Estimates, from a fitted model

# ML-estimated highest phonon frequency [cm-1]; ML-estimated formation enthalpy [eV/atom]
Cs2Ge8O17: 990 -2.00
K3PrN2: 400 -0.41
In2FeH6O7: 2800 -1.35
As1.9P0.1Se3: 330 -0.15
RbNaPdC2: 1900 -0.04
Se2S7Au2: 450 0.02
GaGeS: 370 -0.68
KAl8: 360 -0.04
Hf2H6Cr3S12Pb2: 1400 -0.80
K3Tl2Cl9: 300 -1.48
R-3m TbBrO: 490 -3.28
LiNiP3O9: 1300 -2.34
Ba4Mg2O14W3: 840 -2.92
H5P: 2600 0.05
Hf2Mg3H6O10: 2600 -2.45
Pb0.6Sn0.4Se: 51 -0.47
Rb2TeO4: 800 -1.64
BiAs: 150 -0.04
CrSnO3: 690 -2.01
Ca5As2O10: 850 -2.82
R-3 MnAsSe3: 300 -0.42
HPbCl0.99Br0.01O: 2300 -1.17
Sm0.03TiFeBi0.97PbO6: 710 -1.97
Eu3Ge6B2P8: 640 -0.55
CaYGeH: 800 -0.80
Ga2NiTe4: 250 -0.40
P2_1/c Gd2PCoO6: 880 -3.04
Mn3P2: 420 -0.56
P4_2/n Zr3Ge: 260 -0.64
ScGa0.696La0.174O0.1: 370 -0.90
Rb2SnF6: 560 -2.97
R-3m PdFeS2: 400 -0.49